1. PdTe2(0001) on SnS(100): ML-r2SCAN+rVV10 shortest interatomic distance across the interface 3.41 Å
2. TmAu(110) on Bi2Se3(0001): ML-r2SCAN+rVV10 shortest interatomic distance across the interface 2.65 Å
3. MnSb(10-10) on Cd2AsBr(10-14) (R-3m): ML-r2SCAN+rVV10 shortest interatomic distance across the interface 2.59 Å
4. ScB2(11-20) on OsSb2(010), fit 2: ML-r2SCAN+rVV10 shortest interatomic distance across the interface 2.17 Å
5. P63/mmc VP(10-10) on R-3m LaCuO2(11-20): ML-r2SCAN+rVV10 shortest interatomic distance across the interface 1.79 Å
6. P-3m1 SnS2(0001) on P21/c Ca3WO6(10-1): ML-r2SCAN+rVV10 shortest interatomic distance across the interface 2.64 Å
7. TiGe2(111) on TiN(100): ML-r2SCAN+rVV10 shortest interatomic distance across the interface 2.31 Å
8. AgIn5Se8(001) on Sr2ZnN2(001): ML-r2SCAN+rVV10 shortest interatomic distance across the interface 2.15 Å
9. Ni3Se2(01-12) on ZnGa2O4(110): ML-r2SCAN+rVV10 shortest interatomic distance across the interface 1.91 Å
10. Ta2N(10-10) on trigonal SiO2(10-11), fit 2: ML-r2SCAN+rVV10 shortest interatomic distance across the interface 1.92 Å
11. P63/mmc GaSe(0001) on F-43m GaAs(111)B: ML-r2SCAN+rVV10 shortest interatomic distance across the interface 2.74 Å
12. TiAlN2(001) [rock salt (100)] on AlAs(110): ML-r2SCAN+rVV10 shortest interatomic distance across the interface 2.39 Å
13. TmMg(110) on CuInO2(01-12): ML-r2SCAN+rVV10 shortest interatomic distance across the interface 1.98 Å
14. PdSe(100) on Si(110): ML-r2SCAN+rVV10 shortest interatomic distance across the interface 2.28 Å
15. Al(110) on ScAs(100): ML-r2SCAN+rVV10 shortest interatomic distance across the interface 2.54 Å
16. PtSi(100) on Bi2Te3(0001): ML-r2SCAN+rVV10 shortest interatomic distance across the interface 2.63 Å